Machine-learning estimates, not calculations

When the Nb3Te(111) (Pm-3n)/Bi2GeTe4(0001) (R-3m) interface is calculated with ML-r2SCAN+rVV10 (remark: this method failed a lab check: work of separation), the work of separation is 2.2 J/m².
When the Hf2S(10-10) (P6_3/mmc)/Ni2In3(0001) (P-3m1) interface is calculated with ML-r2SCAN+rVV10, the work of separation is 2.07 J/m².